Estimated by a model fitted to DFT

{"compound": "beta-Ga₂O₃", "system": "Li-As pair (Li_Ga–As_O)", "method": "ML-predicted HSE06", "remark": "shallow levels aren't counted", "(2-/3-) level relative to the valence band maximum [eV]": 3.88}
{"compound": "wurtzite GaN", "system": "Ni-vacancy pair (Niᵢ–Vac_Ga)", "method": "ML-predicted HSE06", "pair binding energy (> 0 is attractive) for (Vac_Ga-Niᵢ)⁻ formed from Vac_Ga²⁻ + Niᵢ⁺ [eV]": 4.08}